Estimated by a model fitted to DFT

* HfO2 (space group Pca21), substitutional P on the O site with As substituting for Hf as its nearest neighbour: ML-estimated HSE06 (remark: shallow levels aren't counted) transition level above valence band (+8/+6) 0.74 eV
* zircon, ZrSiO4, complex of Fe substituting for Si and the Y-on-Si substitution at nearest-neighbour separation: surrogate HSE06 (remark: shallow levels aren't counted) -1/-2 level relative to the VBM 2.14 eV